Values estimated by a neural network for materials that may not exist (not calculations).

With ML-r2SCAN+rVV10, we obtain for a neutral vacant tellurium site in TaLi14NaTe4 (I4/mmm, No. 139) a total magnetic moment change ΔM upon vacancy formation of 0.004 μB. With ML-r²SCAN, we obtain for Mn4Y2SrSi4 (Pm, No. 6) (remark: probably metallic, and in good metals electrons carry most of the heat) a κ_min of 0.95 W/(m·K). Calculations on Ag2InF6 (P21/c) with ML-r²SCAN yield an elastic tensor component C66 of 9.9 GPa. Calculations on La2C3NiP4 (P-4m2, No. 115) with ML-r²SCAN yield an elastic tensor component C11 of 185 GPa. With ML-r²SCAN, we obtain for Cu3Pt4Ni2 (P3m1, No. 156) a minimum unscreened plasma energy over polarizations of 4.09 eV. Calculations on IrScSr2Se6 (C2/m, No. 12) with ML-r²SCAN yield a cohesive energy per atom of 4.37 eV per atom. With ML-r²SCAN, we obtain for PdCaO3 (P6_3cm, No. 185) (evaluated at temperature T = 300 K) a median relaxation time τ of the heat carriers of 11.7 ps. With ML-r²SCAN, we obtain for Ga2InN3 (Cc, No. 9) a largest shear piezoelectric modulus d of 4.0 pC/N.